formula, symmetry, case, functional, ionization energy [eV]
As2Cd2Sr(10-12) surface, No. 164, from the bulk band edges, ML-DFT-HSE06, 4.1
Cu3Ni2PdF12, R3, "(3-1-21) surface, from the bulk band edges", ML-DFT-HSE06, 8.2